# Neural-network predictions for known or invented materials (not calculations)

1. MgAl6Zn12Te4S18 (I-42m), (110) surface: ML-r²SCAN surface energy γ 0.5 J m⁻²
2. a-Si0.64Y0.28Ti0.08O1.86: ML-HSE (remark: a learned potential made the glass) predicted band gap including tail states 4.9 eV
3. Ti2NiSb (P21/m): ML-r²SCAN plasma frequency ω_p 2.4 eV
4. praseodymium indium aluminum oxide Pr6In5AlO18 (Cm): ML-r2SCANh heat of formation -2.8 eV per atom
5. Mn6ZrKSbO13 (P63mc): ML-r²SCAN shear modulus 53 GPa
6. a-BSrOxNy (B:Sr = 78:22, O:N = 81:19): ML-r2SCAN+rVV10 (remark: a learned potential made the glass) density ρ 2.8 g cm⁻³
7. a-Nb0.71Si0.15Ba0.14O2.215: ML-r²SCAN (remark: a learned potential made the glass) ε_s 18
8. Sc (P63/mmc), dilute Ge solute: ML-r²SCAN dissolution energy from the elemental solute -1.6 eV